Machine-learning estimates, not calculations

{"formula": "InGaZnO4", "sg": "P2/m", "case": "P migration by the interstitial mechanism, ordered crystalline, charge +1", "xc": "ML-predicted DFT-HSE06", "migration barrier [eV]": 1.14}
{"formula": "zircon (ZrSiO4)", "case": "complex of Zn on the Si site and Al on the Zr site (ZnSi–AlZr)", "xc": "ML-DFT-HSE06", "pairing energy for (Al_Zr–Zn_Si)⁻ formed from Al_Zr⁻ + Zn_Si⁰ (positive = bound) [eV]": 0.9}
{"formula": "wurtzite AlN", "sg": "P63mc", "case": "Li on Al's site next to Sr on Al's site", "xc": "estimated DFT-HSE06", "remark": "shallow levels aren't counted", "(0/-) CTL below the CBM [eV]": 3.88}
{"formula": "CaF2", "sg": "Fm-3m", "case": "Cl on F's site next to interstitial F", "xc": "surrogate DFT-HSE06", "remark": "shallow levels aren't counted", "(+/0) CTL below the CBM [eV]": 6.79}
{"formula": "low quartz (SiO2)", "case": "complex of Ca on the Si site and C on the O site (CaSi–CO)", "xc": "ML-predicted DFT-HSE06", "remark": "shallow levels aren't counted", "(2-/3-) CTL above the VBM [eV]": 6.54}
{"formula": "4H-SiC", "sg": "P6_3mc", "case": "complex of Mn in an interstitial position and B on the Si site (Mn_i–B_Si)", "xc": "surrogate DFT-HSE06", "remark": "shallow levels aren't counted", "(2+/+) CTL above the VBM [eV]": 0.57}
{"formula": "ordered Hf0.5Zr0.5O2", "sg": "Pc", "case": "complex of interstitial O and Na on the Hf site (O_i–Na_Hf), an ordered alloy", "xc": "ML-predicted DFT-HSE06", "pairing energy for (Na_Hf–O_i)⁻ formed from Na_Hf⁻ + O_i⁰ (positive = bound) [eV]": 1.5}
{"formula": "bixbyite In2O3", "case": "complex of H in an interstitial position and Be on the In site (H_i–Be_In)", "xc": "ML-predicted DFT-HSE06", "pairing energy for (Be_In–H_i)⁺ formed from Be_In⁰ + H_i⁺ (positive = bound) [eV]": 0.65}
{"formula": "θ-Al2O3", "sg": "C2/m", "case": "Ca on Al's site next to N on O's site", "xc": "ML-DFT-HSE06", "remark": "shallow levels aren't counted", "(4+/2+) CTL above the VBM [eV]": 0.27}
{"formula": "GaAs", "sg": "F-43m", "case": "vacancy-assisted diffusion of substitutional Br on As sites, zinc-blende, charge state +1", "xc": "ML-predicted DFT-r2SCAN", "migration barrier [eV]": 2.68}
{"formula": "ZrO2", "sg": "P4_2/nmc", "case": "He hopping between interstitial positions, tetragonal, charge state 0", "xc": "estimated DFT-r2SCAN", "migration barrier [eV]": 1.32}
{"formula": "Si3N4", "sg": "P6_3/m", "case": "Zn hopping between interstitial positions, β-phase, charge state +2", "xc": "ML-predicted DFT-r2SCAN", "migration barrier [eV]": 0.04}
{"formula": "zinc-blende Si0.5Ge0.5", "case": "complex of a Ge monovacancy and Sn on the Si site (VGe–SnSi), an ordered alloy", "xc": "surrogate DFT-HSE06", "pairing energy for (Sn_Si–V_Ge)⁻ formed from Sn_Si⁰ + V_Ge⁻ (positive = bound) [eV]": 1.2}
{"formula": "2H-WS2", "sg": "P63/mmc", "case": "La on W's site next to Zr on W's site", "xc": "ML-DFT-HSE06", "remark": "shallow levels aren't counted", "(-/2-) CTL below the CBM [eV]": 0.43}
{"formula": "La2O3", "sg": "P-3m1", "case": "vacancy-assisted diffusion of substitutional Na on La sites, hexagonal, charge state -5", "xc": "ML-predicted DFT-HSE06", "migration barrier [eV]": 1.66}
{"formula": "anatase TiO2", "sg": "I4_1/amd", "case": "complex of Li in an interstitial position and Y on the Ti site (Li_i–Y_Ti)", "xc": "ML-estimated DFT-HSE06", "remark": "shallow levels aren't counted", "(2+/+) CTL above the VBM [eV]": 0.83}
{"formula": "InP", "sg": "F-43m", "case": "Sc hopping between interstitial positions, zinc-blende, charge state +3", "xc": "ML-estimated DFT-HSE06", "migration barrier [eV]": 1.7}
{"formula": "wurtzite ZnO", "sg": "P6_3mc", "case": "complex of Mg on the Zn site and I on the O site (MgZn–IO)", "xc": "ML-predicted DFT-HSE06", "remark": "shallow levels aren't counted", "(2+/+) CTL above the VBM [eV]": 0.11}
{"formula": "AlAs", "sg": "F-43m", "case": "Mo migration by the interstitial mechanism, zinc-blende, charge 0", "xc": "estimated DFT-HSE06", "migration barrier [eV]": 1.59}
{"formula": "monoclinic HfO2", "sg": "P2_1/c", "case": "complex of W on the Hf site and Si on the O site (WHf–SiO)", "xc": "surrogate DFT-HSE06", "remark": "shallow levels aren't counted", "(3-/4-) CTL below the CBM [eV]": 0.14}
{"formula": "GeO2", "sg": "P3_121", "case": "Mo hopping between interstitial positions, α-quartz, charge state +2", "xc": "surrogate DFT-r2SCAN", "migration barrier [eV]": 1.34}
{"formula": "cubic Sc2O3", "case": "complex of interstitial O and Be in an interstitial position (O_i–Be_i)", "xc": "ML-estimated DFT-HSE06", "pairing energy for (Be_i–O_i)²⁺ formed from Be_i²⁺ + O_i⁰ (positive = bound) [eV]": 0.18}
{"formula": "cubic Y2O3", "case": "complex of Cu in an interstitial position and an O monovacancy (Cu_i–V_O)", "xc": "ML-estimated DFT-HSE06", "remark": "shallow levels aren't counted", "(-/2-) CTL above the VBM [eV]": 5.52}